# Neural-network predictions for known or invented materials (not calculations)

Compound  Functional  VBO (film relative to the substrate) [eV]
Pnma YF3(010) on Pnma K2SO4(010)  ML-r²SCAN+rVV10 with HSE06 band edges  -2.23
Fm-3m SrS(100) on P63/mmc WSe2(0001)  ML-r²SCAN+rVV10 with HSE06 band edges  -0.22
R-3m RbLuO2(0001) on R-3 CaPtF6(12-32), fit 2  ML-r²SCAN+rVV10 with HSE06 band edges  3.19
hexagonal LaSeF(10-10) on top of rhombohedral BaTiF6(10-10)  ML-r²SCAN+rVV10 with HSE06 band edges  5.03
tetragonal ZnF2(110) on top of tetragonal Si3Ge(112) [diamond structure (110)]  ML-r²SCAN+rVV10 with HSE06 band edges  -4.79
trigonal La2O2S(01-11) on top of cubic GaAs(100)  ML-r²SCAN+rVV10 with HSE06 band edges  -2.37
rhombohedral InSe(0001) on top of tetragonal HfO2(001)  ML-r²SCAN+rVV10 with HSE06 band edges  3.21
orthorhombic BaCO3(100) on top of orthorhombic InGaN2(010) [wurtzite (10-10)]  ML-r²SCAN+rVV10 with HSE06 band edges  -1.94
SnSe(010) [Cmcm] on top of cubic RuSi(110)  ML-r²SCAN+rVV10 with HSE06 band edges  -0.14
I4/mcm SrS2(100) on Pmc21 AlInN2(010) [wurtzite (10-10)], fit 2  ML-r²SCAN+rVV10 with HSE06 band edges  1.24
orthorhombic Au2O3(110) on top of tetragonal K2PtCl4(001)  ML-r²SCAN+rVV10 with HSE06 band edges  0.13
cubic Bi4Si3O12(100) on top of hexagonal MoSe2(0001)  ML-r²SCAN+rVV10 with HSE06 band edges  -2.28
tetragonal BaSrTi2O6(110) [perovskite (100)] on top of hexagonal MoSe2(0001)  ML-r²SCAN+rVV10 with HSE06 band edges  -1.43
half-Heusler NbFeSb(110) on top of hexagonal WSe2(0001)  ML-r²SCAN+rVV10 with HSE06 band edges  0.41
Cm AlGa3N4(010) [wurtzite (11-20)] on F-43m InSb(100)  ML-r²SCAN+rVV10 with HSE06 band edges  -2.12
P4/nmm PbClF(001) on C2/m Y2Si2O7(010)  ML-r²SCAN+rVV10 with HSE06 band edges  -0.96
orthorhombic Rb2PtS2(011) on top of rock-salt CdO(100)  ML-r²SCAN+rVV10 with HSE06 band edges  0.87
F-43m ZnTe(110) on F-43m GaAs(110), fit 2  ML-r²SCAN+rVV10 with HSE06 band edges  -0.28
cubic SrTe(100) on top of X1-La2SiO5(100)  ML-r²SCAN+rVV10 with HSE06 band edges  2.77
orthorhombic GeS(001) on top of hexagonal ScAl3C3(10-10)  ML-r²SCAN+rVV10 with HSE06 band edges  -0.34
rock-salt NaI(100) on top of tetragonal Zr3GeO8(001)  ML-r²SCAN+rVV10 with HSE06 band edges  2.12
orthorhombic BaTiO3(010) on top of tetragonal AgYTe2(001)  ML-r²SCAN+rVV10 with HSE06 band edges  -3.13
F-43m BP(100) on P213 OsSi(110)  ML-r²SCAN+rVV10 with HSE06 band edges  -0.70
P42/mnm GeO2(101) on P42/nmc ZrO2(101)  ML-r²SCAN+rVV10 with HSE06 band edges  0.46
tetragonal SrTiN2(001) on top of SiO2(001) [P41212]  ML-r²SCAN+rVV10 with HSE06 band edges  3.64
tetragonal AgGaSe2(101) on top of tetragonal Ba2ZnN2(110)  ML-r²SCAN+rVV10 with HSE06 band edges  -0.23
tetragonal RbAgO(110) on top of monoclinic Pb2O3(10-1)  ML-r²SCAN+rVV10 with HSE06 band edges  0.40
tetragonal BaO2(001) on top of orthorhombic InGaN2(100) [wurtzite (11-20)]  ML-r²SCAN+rVV10 with HSE06 band edges  -1.20
orthorhombic CsPbBr3(010) on top of hexagonal WS2(0001)  ML-r²SCAN+rVV10 with HSE06 band edges  -0.11
cubic BaSnO3(100) on top of eulytite-type Bi4Ge3O12(100)  ML-r²SCAN+rVV10 with HSE06 band edges  -0.02
P4/nmm LaOCl(001) on R-3m Ba3As2O8(01-12)  ML-r²SCAN+rVV10 with HSE06 band edges  -0.07
I222 Ag2BaSnSe4(010) on Fm-3m HfO2(111)  ML-r²SCAN+rVV10 with HSE06 band edges  3.04